Surrogate-model predictions

Compound  Method  Remark  Ideal work of separation [J/m2]
orthorhombic chromium tetraboride (001)/hexagonal ZrNi₃(0001)  surrogate r2SCAN+rVV10  -  5.1
I4/m Ti5Te4(100) on P63/mmc Cd(0001)  surrogate r2SCAN+rVV10  -  0.4
cubic tantalum(110)/cubic Sc₃InN(110)  surrogate r2SCAN+rVV10  -  2.4
hexagonal Ta₂AlC(0001)/tetragonal dizirconium silicide (101)  surrogate r2SCAN+rVV10  -  4.1
cubic molybdenum(110)/rhombohedral NaHoS₂(10-14)  surrogate r2SCAN+rVV10  this method failed a lab check: work of separation  1.6
trigonal V₆C₅(0001)/cubic MgCu₂(111)  surrogate r2SCAN+rVV10  -  4.1
R-3c GaF3(0001) on P3121 Se(10-10)  surrogate r2SCAN+rVV10  -  0.4
P-3m1 HfTe2(0001) on P63/mmc PdTe(10-10)  surrogate r2SCAN+rVV10  -  0.3
Rh(001) on Si-ended CoSi(111) (FeSi structure)  surrogate r2SCAN+rVV10  this method has passed no lab check, and failed one on pairs that react  4.8
Pm-3m LiTl(100) on Immm Na2PtO2(001)  surrogate r2SCAN+rVV10  this method failed a lab check: work of separation  1
C2/c BiO2(111) on Cmc21 K2Se3(110)  surrogate r2SCAN+rVV10  -  0.7
vanadium(110)–ζ-Fe2N-structured dimolybdenum carbide (101) interface  surrogate r2SCAN+rVV10  this method has passed no lab check, and failed one on pairs that react  5.1
tetragonal pentatungsten trisilicide (101)/tetragonal KAgO(101)  surrogate r2SCAN+rVV10  this method failed a lab check: work of separation  1.9
R-3m Cs2O(10-14) on P-62m SrP(10-10)  surrogate r2SCAN+rVV10  -  1.2
cubic chromium(111)/cubic aluminum arsenide (111)A  surrogate r2SCAN+rVV10  this method failed a lab check: work of separation  3
hexagonal BaAg₅(0001)/cubic Co₂MnSn(111)  surrogate r2SCAN+rVV10  -  2.6